Surrogate-model predictions

P63/mmc Mg(0001) on Fm-3m ScB12(111)
functional: surrogate r2SCAN+rVV10
ideal work of separation (W_sep): 4.11 J/m2

AlTi4N3 (0001) (P63/mmc) deposited on SiO2 (110) (I-42d)
functional: surrogate r2SCAN+rVV10
remark: this method failed a lab check: work of separation
ideal work of separation (W_sep): 2.88 J/m2

Nb2GaC (0001) (P63/mmc) deposited on BaCu2Se2 (100) (Pnma)
functional: surrogate r2SCAN+rVV10
remark: this method failed a lab check: work of separation
ideal work of separation (W_sep): 3.22 J/m2

Cd (0001) (P63/mmc) deposited on ZrN (100) (Fm-3m)
functional: surrogate r2SCAN+rVV10
ideal work of separation (W_sep): 1.25 J/m2